Output of a DFT surrogate for materials that may not exist (not first-principles results):

Task: estimate the ML-r²SCAN result for TiZrCuO₅ in P2₁2₁2₁ (at 300 K).
Answer: κL (isotopically pure) 3.3 W m⁻¹ K⁻¹

Q: What does ML-r²SCAN give for ZrMgGd₂O₆ in P2₁/c (at 300 K)?
A: The κL (isotopically pure) is 3.5 W m⁻¹ K⁻¹.

Task: estimate the ML-r2SCAN+rVV10 result for SnMg₂S₄ in Cmmm (temperature: 300).
Answer: isotope-pure κph at room temperature, averaged over directions (BTE, r2SCAN) 5.3 W m⁻¹ K⁻¹

Task: estimate the ML-r2SCAN+U result for CoNi₂O₃ in P6₃/mmc (at 300 K).
Answer: κL (isotopically pure) 21.3 W m⁻¹ K⁻¹

Task: estimate the ML-r2SCAN+U result for Ga2Co3Hg2BiO11 in R3 (at 300 K).
Answer: κL (isotopically pure) 4.1 W m⁻¹ K⁻¹

Task: estimate the ML-r2SCAN+rVV10 result for CoGeAs₂ in I4̄2d.
Answer: isotope-pure κph at room temperature, averaged over directions (BTE, r2SCAN) 21.6 W m⁻¹ K⁻¹

Q: What does ML-r²SCAN give for SnBeAg₂S₄ in I4̄2m (temperature: 300)?
A: The isotope-pure κph at room temperature, averaged over directions (BTE, r2SCAN) is 1.33 W m⁻¹ K⁻¹.

Task: estimate the ML-r²SCAN result for Al₃Cs₃OSe₅ in P1̄ (at 300 K).
Answer: κL (isotopically pure) 0.44 W m⁻¹ K⁻¹

Task: estimate the ML-r²SCAN result for CuCrP₂S₆ (CCPS) in P2₁/c.
Answer: isotope-pure κph at room temperature, averaged over directions (BTE, r2SCAN) 4.1 W m⁻¹ K⁻¹

Task: estimate the ML-r²SCAN result for ZrSr₄Ge₃O₁₂ in P3m1 (at 300 K).
Answer: κL (isotopically pure) 3.8 W m⁻¹ K⁻¹

Task: estimate the ML-r²SCAN result for GaInAsP in Cc.
Answer: isotope-pure κph at room temperature, averaged over directions (BTE, r2SCAN) 23.9 W m⁻¹ K⁻¹

Task: estimate the ML-r²SCAN result for CaCuSe2 in P21/c (at 300 K).
Answer: κL (isotopically pure) 1.18 W m⁻¹ K⁻¹

Q: What does ML-r²SCAN give for Fe₂MnSe₄ in C2 (at 300 K)?
A: The κL (isotopically pure) is 3.8 W m⁻¹ K⁻¹.

Q: What does ML-r2SCAN+rVV10 give for AlLiAs₄ in F222?
A: The isotope-pure κph at room temperature, averaged over directions (BTE, r2SCAN) is 5.6 W m⁻¹ K⁻¹.

Q: What does ML-r2SCAN+rVV10 give for TaBa₅N₅ in C2/m (at 300 K)?
A: The κL (isotopically pure) is 1.67 W m⁻¹ K⁻¹.

Q: What does ML-r²SCAN give for LaTa₇O₁₉ (lanthanum heptatantalate) in P6̄c2?
A: The isotope-pure κph at room temperature, averaged over directions (BTE, r2SCAN) is 2.06 W m⁻¹ K⁻¹.

Task: estimate the ML-r²SCAN result for B₂AsP in P4̄m2 (temperature: 300).
Answer: isotope-pure κph at room temperature, averaged over directions (BTE, r2SCAN) 323 W m⁻¹ K⁻¹

Task: estimate the ML-r²SCAN result for ZrGaInZnN₄ in I4̄ (temperature: 300).
Answer: isotope-pure κph at room temperature, averaged over directions (BTE, r2SCAN) 36 W m⁻¹ K⁻¹

Task: estimate the ML-r2SCAN+rVV10 result for Bi₂Pb₃Te₂S₄ in R3̄m.
Answer: isotope-pure κph at room temperature, averaged over directions (BTE, r2SCAN) 1.17 W m⁻¹ K⁻¹

Q: What does ML-r²SCAN give for Zr(HPO4)2 in I41cd (temperature: 300)?
A: The isotope-pure κph at room temperature, averaged over directions (BTE, r2SCAN) is 2.07 W m⁻¹ K⁻¹.

Q: What does ML-r²SCAN give for Be₄SiAs₂Se₃ in I4̄m2 (temperature: 300)?
A: The isotope-pure κph at room temperature, averaged over directions (BTE, r2SCAN) is 110 W m⁻¹ K⁻¹.

Q: What does ML-r²SCAN give for Hf₇GaSiHgO₁₈ in Pma2 (temperature: 300)?
A: The isotope-pure κph at room temperature, averaged over directions (BTE, r2SCAN) is 2.33 W m⁻¹ K⁻¹.

Task: estimate the ML-r2SCAN+rVV10 result for BiSb7TeSe7S4 in P3m1.
Answer: isotope-pure κph at room temperature, averaged over directions (BTE, r2SCAN) 1.31 W m⁻¹ K⁻¹

Q: What does ML-r2SCAN+rVV10 give for InTaO4 in P2/c?
A: The isotope-pure κph at room temperature, averaged over directions (BTE, r2SCAN) is 12.8 W m⁻¹ K⁻¹.